Estimates, from a fitted model

For each compound: ML-estimated bandgap [electron volts]; ML-estimated atomic volume [Å³]; ML-estimated shear modulus [GPa]; ML-estimated enthalpy of formation [eV atom⁻¹]
In0.2B0.88As0.8P0.12 | 1.59 15.51 80 -0.06
Na0.8Cs0.2LiGe4O9 | 4.81 12.43 41 -2.1
LiCl0.01F0.99 | 12.49 8.36 48 -3.2
Cr₀.₉₈Cs₀.₀₂Cl₂ | 3.27 23.2 11 -1.4
Al3BiP2 | 1.44 23.4 39 -0.48
ZnTe3P | 1.35 28.5 15 -0.18
Ba2Zn3Sn2AsP5 | 0.80 24.0 32 -0.60
H₀.₀₃ClF₂.₉₇ | 4.04 15.42 5.7 -0.68